Estimates, from a fitted model

For each compound: ML-estimated ionization potential [eV]; ML-estimated characteristic Debye temperature [K]
Cu1.83Li0.17SnS3: 5.46 280
HfTe0.67S1.33: 5.79 200
Ag$_3$CF$_7$: 7.66 167
ZrS$_{1.4}$O$_{0.6}$: 7.03 371
Li$_{0.5}$Zn$_{0.3}$Ga$_{0.5}$Ge$_{1.7}$N$_3$ (Cmc2$_1$): 6.52 593
Ca1.97Y2.03Sb3: 3.66 248
GeSe$_{0.95}$S$_{0.05}$: 5.37 223
Nb2GeTe4 (P21/c): 4.69 215
CrSbSe$_2$O: 5.33 235
SbP$_7$YF$_6$: 5.71 284
SnPH$_5$N$_2$O$_3$: 6.27 287
Zn$_{1.6}$In$_{0.4}$N$_2$: 5.32 432
H$_3$GaN$_2$: 6.50 448
S$_{0.3}$Te$_{0.7}$Sn$_{0.9966}$: 4.69 194
TiCu$_2$Ca$_2$F$_{12}$: 8.64 382
K6Re3SeI4Br18: 6.33 107
Rb$_3$Sb$_2$Cl$_9$: 6.36 167
TeBr$_2$ (Pnma): 6.26 126
Se$_{0.9}$S$_{0.1}$: 5.79 153
CH$_6$SeInBr$_3$ (Pm$\bar{3}$m): 6.12 147
Y$_2$Se$_3$: 5.80 246
BaTe2Pb3O9: 6.20 244
Cu$_{1.57}$Li$_{0.43}$GeS$_3$: 5.66 334
As$_{0.3}$P$_{0.7}$: 5.08 272
SrTi$_{0.97}$Nb$_{0.03}$O$_3$: 7.00 513
Cr$_2$Rb$_3$F$_9$: 5.75 317
ZrS0.41Se1.59: 6.37 226
BrCl: 7.61 128
TlAg$_3$S$_3$: 5.20 138
HfNiS$_3$: 6.38 281
TeI$_2$: 5.75 113
ZnBr: 6.69 158